Note: every value here is a machine-learned estimate of the named method's result; none was calculated or measured. Some random noise has been added.

The predicted relaxed separation work (lower of the values for leaving the impurity on the film or on the substrate) for a film of Ga(010) on molybdenum disilicide-type WSi2(101) with 9.9 atoms of O per square nanometre at the interface (remark: not checked against measurements), using estimated r2SCAN, is about 1.41 J/m².
For reference, the estimated r2SCAN+rVV10 interfacial work of separation (both surfaces relaxed, impurity retained by the one that binds it more strongly) for the interface between Ir(001) and TiO2(100) (rutile structure) containing B impurities at 2.5e14 cm⁻² (remark: this method failed a lab check: a work of adhesion's change between two substrates) is about 1.0 J/m2.
Result for a substitutional C atom at the plane of contact between Cr and SiGe(001) (remark: an idealized interface), estimated r2SCAN level, segregation energy (minimum dopant energy over interface sites minus its energy within the semiconductor): -1.48 eV.
The value we adopt for the estimated HSE06 pair binding strength (energy by which the neutral pair lies below its separate neutral constituents) of interstitial Al and one Ag atom in place of a host Mo atom in adjacent positions in the MoS2 (P63/mmc) lattice is about 2.6 eV.
The pair binding energy (neutral charge states, negative if unbound) for the Na_i defect directly beside one Sc atom in place of a host Zn atom in zinc-blende ZnTe, according to estimated HSE06, is 0.9 eV.
